{"formula": "Pt2Sn3 on O-terminated diamond(001)", "xc": "ML-r2SCAN with HSE06 band edges", "remark": "this method failed a lab check", "n-type Schottky barrier height [eV]": 3.13}